crystal	space group	functional	work function [eV]
tetragonal CNScTa (102)	P4/nmm	ML-r2SCAN	2.91